Ba6Co2Si2Ge7 in P3m1 by ML-HSE → estimated band gap 0.00 eV
K2MoO(O2)F4 in Cmc2_1 by ML-HSE → estimated band gap 4.25 eV
Hf2N2Te in Immm by ML-HSE → estimated band gap 1.77 eV
CaBeAsH in P4/nmm by ML-HSE → estimated band gap 1.56 eV
ordered ZnHf0.5Zr0.5O3 in R-3 by ML-PBE0 → estimated band gap 6.09 eV
Sr5Sb2Te2 in R-3m by ML-HSE → estimated band gap 1.53 eV
In3B3S10 in P-1 by ML-HSE → estimated band gap 2.54 eV
LaNb7O19 in P1 by ML-HSE → estimated band gap 3.48 eV
ordered NaUSi0.6Ge0.4O5 in C2/c by ML-HSE → estimated band gap 3.41 eV
AgAlCl4 in C2/c by ML-HSE → estimated band gap 4.99 eV
RbGePaO5 in C2/c by ML-HSE → estimated band gap 5.25 eV
Cs2KZrSF5 in I4mm by ML-HSE → estimated band gap 5.11 eV
Hf3Ag6Ge13Se8O17 in P-1 by ML-HSE → estimated band gap 1.77 eV
Pb2Bi2O7 in C2/c by ML-GW (G0W0@r²SCAN) → estimated band gap 1.99 eV
Sc3Bi2Se in P3m1 by ML-HSE → estimated band gap 0.00 eV
Li2Cu7NbAl2Te12 in Cmm2 by ML-HSE → estimated band gap 0.20 eV
CsNbTeO6 in Ima2 by ML-HSE → estimated band gap 4.15 eV
HfSiTe in P4/ncc by ML-HSE → estimated band gap 0.00 eV
Sr2As2O5 in P-62m by ML-HSE → estimated band gap 3.97 eV
BaLaCrO4 in I4mm by ML-HSE → estimated band gap 3.63 eV
Cs2LiPuBr6 in Fm-3m by ML-HSE → estimated band gap 3.47 eV
NiBe3Cd4Sn8Sb16 in I-4 by ML-HSE → estimated band gap 0.10 eV
Cs4HBr2Cl in P2/m by ML-HSE → estimated band gap 4.30 eV
ordered Cs0.5K0.375Na0.125ZnP in R3 by ML-HSE → estimated band gap 1.55 eV